Estimated by a model fitted to DFT

surrogate r2SCAN gives vacancy-mediated In diffusion on the Hf sublattice in polar orthorhombic HfO₂ (#29) (q=-5) a migration barrier of 2.43 eV.
surrogate HSE06 gives B on Ge's site next to interstitial Co in diamond-cubic Ge (Fd-3m) a binding energy (positive if they attract) (between neutral defects) of 1.14 eV.
ML-HSE06 gives Mg on the Hf site adjacent to Y on the Hf site (Mg_{Hf}–Y_{Hf}) in HfO₄Si (#141) a binding energy (positive if they attract) (Mg_Hf(+1) + Y_Hf(-1) → Mg_Hf–Y_Hf(0)) of 0.64 eV.
surrogate HSE06 gives a S substitutional adjacent to the Cu interstitial (S_{C}–Cuᵢ) in C (#227) (remark: shallow levels aren't counted) a transition level below conduction band (+1/0) of 1.69 eV.
ML-predicted HSE06 gives F on the O site adjacent to W on the Zr site (F_{O}–W_{Zr}) in monoclinic O₂Zr a binding energy (positive if they attract) (Fermi level at the host's own trapped hole's level) of -0.38 eV.
ML-estimated HSE06 gives H migration by the interstitial mechanism in SiO2 (P3221) (α-quartz, charge +1) a migration barrier of 0.52 eV.
ML-predicted HSE06 predicts that Ag on the Si site adjacent to the O interstitial (Ag_{Si}–Oᵢ) in 4H-CSi (#186) has a binding energy (positive if they attract) (Fermi level at the conduction band's bottom) of -0.98 eV.
ML-predicted HSE06 gives Sc on the Ga site adjacent to the F interstitial (Sc_{Ga}–Fᵢ) in zinc-blende AsGa (#216) a binding energy (positive if they attract) (Fermi level at the conduction band's bottom) of 0.39 eV.
ML-HSE06 gives W on the Ga site adjacent to Zr on the Ga site (W_{Ga}–Zr_{Ga}) in monoclinic Ga₂O₃ a binding energy (positive if they attract) (W_Ga(+2) + Zr_Ga(+1) → W_Ga–Zr_Ga(+3)) of -0.65 eV.
estimated HSE06 predicts that As on P's site next to interstitial Ga in zinc-blende GaP (F-43m) has a binding energy (positive if they attract) (Fermi level at mid-gap) of 0.21 eV.
ML-HSE06 predicts that Se on the O site adjacent to the N interstitial (Se_{O}–Nᵢ) in theta-Al₂O₃ (remark: shallow levels aren't counted) has a transition level above valence band (+2/+1) of 1.32 eV.
estimated HSE06 gives a S vacancy defect adjacent to the Fe interstitial (Vac_{S}–Feᵢ) in molybdenite (MoS₂) (#194) a binding energy (positive if they attract) (v_S(-1) + Fe_i(+1) → v_S–Fe_i(0)) of 2.1 eV.